Surrogate-model predictions

Compound; Space group; System; Functional; Remark; Result
monoclinic HfO2; P21/c; interstitial Be next to interstitial Ni; estimated hybrid DFT (HSE06); shallow levels aren't counted; E(+2/0) - E_VBM 4.23 eV
theta-Al2O3; -; Cu on the Al site adjacent to N on the O site (Cu_Al–N_O); surrogate hybrid DFT (HSE06); shallow levels aren't counted; E(+1/0) - E_VBM 1.8 eV
zinc-blende BN; -; F on the N site adjacent to La on the B site (F_N–La_B); surrogate hybrid DFT (HSE06); shallow levels aren't counted; E(−1/−2) - E_VBM 5.28 eV
c-Si; -; Pt at a substitutional site adjacent to the Mn interstitial (Pt_Si–Mn_i); estimated hybrid DFT (HSE06); shallow levels aren't counted; E(0/−1) - E_VBM 0.95 eV